Predictions of a model fitted to DFT for known or invented materials (not calculations)

Task: estimate the ML-r2SCAN result for Mg₂ZnO₃ [P6₃/mcm, #193] (at 300 K).
Answer: frequency ω at which the normalized cumulative κ_L reaches 50% 110 cm-1

Task: estimate the ML-r2SCAN result for SrCuF₅ [Immm, #71] (at 300 K).
Answer: frequency ω at which the normalized cumulative κ_L reaches 50% 78.5 cm-1

Task: estimate the ML-r2SCAN+rVV10 result for Li₄HfTe₂Se₂ [P1̄, #2] (at 300 K).
Answer: frequency ω at which the normalized cumulative κ_L reaches 50% 34.0 cm-1

Task: estimate the ML-r2SCAN result for Au2CdO4 [P42mc] (at 300 K).
Answer: frequency ω at which the normalized cumulative κ_L reaches 50% 46.1 cm-1

Q: What does ML-r2SCAN give for K9NS3 [P213] (at 300 K)?
A: The frequency ω at which the normalized cumulative κ_L reaches 50% is 30.6 cm-1.

Task: estimate the ML-r2SCAN result for Cs₂NaAlF₆ [R3̄m, #166] (at 300 K).
Answer: frequency ω at which the normalized cumulative κ_L reaches 50% 35.9 cm-1

Q: What does ML-r2SCAN give for SnP₂S₆ [P4₂/m, #84] (at 300 K)?
A: The frequency ω at which the normalized cumulative κ_L reaches 50% is 35.0 cm-1.

Task: estimate the ML-r2SCAN result for LiAuF₆ [R3̄, #148] (at 300 K).
Answer: frequency ω at which the normalized cumulative κ_L reaches 50% 42.9 cm-1

Q: What does ML-r2SCAN+U give for Ba2Ca4TiMn2AlO13 [Fm-3m] (at 300 K)?
A: The frequency ω at which the normalized cumulative κ_L reaches 50% is 78.7 cm-1.

Q: What does ML-r2SCAN+rVV10 give for Cs₄VSe₄ [P4̄2₁c, #114] (at 300 K)?
A: The frequency ω at which the normalized cumulative κ_L reaches 50% is 18.5 cm-1.

Task: estimate the ML-r2SCAN+U result for V₂FeO₅ [Pnma, #62] (at 300 K).
Answer: frequency ω at which the normalized cumulative κ_L reaches 50% 71.0 cm-1

Q: What does ML-r2SCAN give for SrInON [Pmc2₁, #26] (at 300 K)?
A: The frequency ω at which the normalized cumulative κ_L reaches 50% is 58.2 cm-1.

Task: estimate the ML-r2SCAN result for Be₂GeSiAs₄ [I4̄, #82] (at 300 K).
Answer: frequency ω at which the normalized cumulative κ_L reaches 50% 67.5 cm-1

Q: What does ML-r2SCAN give for Cu₂InAlSe₄ [I4̄2m, #121] (at 300 K)?
A: The frequency ω at which the normalized cumulative κ_L reaches 50% is 27.8 cm-1.

Task: estimate the ML-r2SCAN result for SmAgS2 [P21/c] (at 300 K).
Answer: frequency ω at which the normalized cumulative κ_L reaches 50% 31.6 cm-1

Q: What does ML-r2SCAN give for CaVZnO3F3 [P21/m] (at 300 K)?
A: The frequency ω at which the normalized cumulative κ_L reaches 50% is 69.5 cm-1.